Surrogate-model predictions

compound	method	remark	work of separation W_sep [J/m2]
film of Co(0001) on FeB-type HfSi(210)	ML-predicted r2SCAN+rVV10	this method has passed no lab check, and failed one on pairs that react	3.8
R-3m PtCoO2(01-12) on Pnma NiGe(101)	ML-predicted r2SCAN+rVV10	-	2.4
film of Pm-3m TmTl(110) on F-43m ErNiSb(110)	ML-predicted r2SCAN+rVV10	this method failed a lab check: work of separation	2
film of Pm-3m Ti3AlN(100) on I4/mmm Pt2Si(101)	ML-predicted r2SCAN+rVV10	-	3.4
R-3m Ti5Al2C3(0001) on R-3m BaNiF6(11-20)	ML-predicted r2SCAN+rVV10	this method failed a lab check: work of separation	5.9
film of Cd(0001) on rutile-type MgF2(100)	ML-predicted r2SCAN+rVV10	this method failed a lab check: a work of adhesion's change between two substrates	0.3
film of P4_2/mnm TiO2(110) on Pnnm RuAs2(101)	ML-predicted r2SCAN+rVV10	-	1
film of I4/mmm Sr2ZnN2(110) on I-42d ZnSiAs2(101)	ML-predicted r2SCAN+rVV10	-	0.9
film of Pm-3m TmAu(111) on I4/mmm MoSi2(101)	ML-predicted r2SCAN+rVV10	-	3.1
film of Fm-3m Pt(111) on R-3m RbLuO2(0001)	ML-predicted r2SCAN+rVV10	this method failed a lab check: work of separation	0.7
film of R-3m NaHoS2(0001) on I4/mmm Sr3Ti2O7(001)	ML-predicted r2SCAN+rVV10	-	0.6
film of Pnma PdGe(101) on F-43m NiMnSb(111)	ML-predicted r2SCAN+rVV10	-	2.9
film of P4/nmm ZrSiS(001) on P4/mmm CuAu(110)	ML-predicted r2SCAN+rVV10	-	1
film of Ce(001) on X1 oxyorthosilicate-type La2SiO5(100)	ML-predicted r2SCAN+rVV10	this method failed a lab check: a work of adhesion's change between two substrates	1.2
film of I4/mcm Hf2Si(211) on Pm-3m ZrRh3(100)	ML-predicted r2SCAN+rVV10	-	5.1
film of Pm-3m SmRh(111) on P-3m1 Ba5Ta4O15(0001)	ML-predicted r2SCAN+rVV10	this method failed a lab check: work of separation	1.7
Os(0001) on HfSiO4(101) (zircon structure)	ML-predicted r2SCAN+rVV10	this method failed a lab check: a work of adhesion's change between two substrates	1.2
film of I4_1md TaAs(001) on Fm-3m SrF2(111)	ML-predicted r2SCAN+rVV10	this method failed a lab check: work of separation	0.4
Fm-3m ZrB12(111) on Pm-3m LaB6(111)	ML-predicted r2SCAN+rVV10	-	3.7
P-3m1 La2O3(01-11) on F-43m GaAs(111)A	ML-predicted r2SCAN+rVV10	-	1.1
film of P6_3/mmc Os(0001) on P4_2/mnm TiO2(101)	ML-predicted r2SCAN+rVV10	this method failed a lab check: work of separation	2
film of Sr(001) on Al-ended 211 MAX-type Ti2AlC(0001)	ML-predicted r2SCAN+rVV10	this method has passed no lab check, and failed one on pairs that react	1.2
film of Fm-3m Pb(100) on Fm-3m VN(100)	ML-predicted r2SCAN+rVV10	-	0.8
film of Pbcn W2C(101) on P6_3/mmc Ti(10-10)	ML-predicted r2SCAN+rVV10	-	5.9